Formula	Symmetry	System	Functional	Remark	Result
Sc$_{3}$TiRu$_{4}$	No. 123	-	ML-r2SCAN meta-GGA	-	formation energy from the elements -0.6 eV per atom
Ni$_{3}$Cu$_{7}$	No. 166	-	ML-r2SCAN+rVV10	-	rigidity modulus 71 GPa
Ba$_{0.5}$Ca$_{0.5}$HfO$_{3}$/AgTa$_{0.25}$Nb$_{0.75}$O$_{3}$ grown on CaZr$_{0.5}$Ge$_{0.5}$O$_{3}$(001)	-	-	an ML model of a dielectric-dependent hybrid+SOC	this method failed a lab check	E$_{v}$(Ba$_{0.5}$Ca$_{0.5}$HfO$_{3}$) - E$_{v}$(AgTa$_{0.25}$Nb$_{0.75}$O$_{3}$) -1.2 eV
Rh	-	isolated Y solute atom	ML-r2SCAN meta-GGA	-	heat of solution with respect to the pure elemental solute -1.1 eV
PdBr$_{2}$ in bilayer form	-	-	ML-r2SCAN+rVV10	this method failed a lab check	work of separation 0.26 J/m²
Cu$_{2}$InBS$_{4}$	No. 121	-	ML-HSE06 hybrid DFT	-	predicted E$_{gap}$ 1.9 eV
V6AuSi	Pm-3	-	ML-DFT (PBEsol)	-	electron-phonon resistivity at 300 K 150 uOhm cm
Dy$_{4}$Mg$_{5}$C$_{2}$	No. 10	-	ML-r2SCAN meta-GGA	-	rigidity modulus 29 GPa
Y₂₁Ta₄ZnB₁₀(100) surface	I4/mcm, #140	-	ML-r2SCAN meta-GGA	-	surface energy per unit area 1.2 J/m²
AlAsSb (Sb content 68.75%)/AlGaSb (Al content 81.25%) grown on AlAs$_{0.75}$Sb$_{0.25}$(001)	-	-	ML-HSE06+SOC	this method failed a lab check	E$_{v}$(AlAs$_{0.3125}$Sb$_{0.6875}$) - E$_{v}$(Al$_{0.8125}$Ga$_{0.1875}$Sb) -0.4 eV
Zn$_{0.62}$Ti$_{0.24}$Si$_{0.14}$O$_{1.38}$ glass	-	-	ML-r2SCAN+rVV10	a learned potential made the glass	formation energy per atom -2.3 eV per atom
Ba$_{3}$PtAu$_{2}$Si$_{9}$	No. 129	-	ML-r2SCAN meta-GGA	-	K$_{0}$ 84 GPa
Y$_{3}$PSe$_{2}$	No. 71	(010)-oriented surface	an ML model of the study of adsorption in HSE06+D4 (starting from r2SCAN's structures)	-	HSE06-D4 E$_{ad}$ of H 0.2 eV
CaScRuO$_{6}$	No. 163	(10-10)-oriented surface	ML-RPBE	-	ΔE_H (RPBE) -1.5 eV
TiRh$_{4}$Zn$_{3}$	No. 123	neutral zinc vacancy, μ_Zn at the Zn-rich limit	ML-r2SCAN meta-GGA	-	formation energy E$_{f}$ 2.6 eV
Sr$_{12}$Fe$_{14}$O$_{33}$	No. 82	-	ML-r2SCAN+U	-	predicted E$_{gap}$ 1.6 eV
Li$_{2}$ZnSnTe$_{4}$	No. 121	lithium vacancy, in the growth limit that most favours this defect	ML-r2SCAN+rVV10 with HSE06 band edges	further charges may be stable	formation energy (E$_{F}$ = E$_{g}$/2) 0.6 eV
ZnRe2O8	P-3m1	Mo on Re's site	ML-r2SCAN meta-GGA	further charges may be stable	(0/-1) defect level above the top of the valence band 2.0 eV
RuP$_{3}$O$_{9}$	No. 14	-	ML-r2SCAN meta-GGA	without LO-TO splitting	maximum zone-center phonon frequency (no LO-TO splitting) 1310 cm⁻¹
MoAgAsS	No. 156	-	ML-r2SCAN+rVV10	-	ε$_{s}$ 18
Ho2C2Te	C2/c	-	ML-r2SCAN meta-GGA	-	direction-averaged coefficient of linear thermal expansion (CLTE) at 300 K 10 ppm/K
WSe$_{2}$(0001)/MgSe$_{2}$(100) stack	-	-	ML-r2SCAN+rVV10 with HSE06 band edges	-	E$_{v}$(WSe$_{2}$) - E$_{v}$(MgSe$_{2}$) 0.8 eV
LaSc$_{2}$	No. 227	-	ML-r2SCAN meta-GGA	-	electron-phonon resistivity at 300 K 106 uOhm cm
CuGaSi$_{2}$	No. 123	-	ML-r2SCAN meta-GGA	-	predicted E$_{gap}$ 0.0 eV
ZrNi2Ga on AlAs(001)	-	-	ML-r2SCAN meta-GGA	-	interfacial energy 0.5 J/m²
Mn$_{2}$CrSnGeO$_{7}$	No. 47	-	ML-r2SCAN+U	-	electron effective mass 0.4 m₀
bilayer NbO(OF)2	-	-	ML-r2SCAN+rVV10	this method failed a lab check	work of separation 0.37 J/m²
V$_{3}$Au$_{12}$Sn	No. 123	-	ML-r2SCAN meta-GGA	-	bare plasma frequency ω$_{pl}$ 3.1 eV
monolayer BiOI on As(01-12)	-	-	ML-r2SCAN+rVV10 with HSE06 band edges	this method failed a lab check	Schottky barrier height for electrons -0.2 eV
FeSn2O4F2	P-1	-	ML-r2SCAN+U and HSE06	-	ε$_{s}$ 10
Ti$_{2}$NbCu$_{2}$Zn$_{2}$	No. 12	-	ML-r2SCAN meta-GGA	-	predicted E$_{gap}$ 0.0 eV
Gd$_{3}$Th$_{11}$B$_{4}$	No. 191	(10-12)-oriented surface	ML-r2SCAN meta-GGA	-	F adsorption energy (r2SCAN) -3.0 eV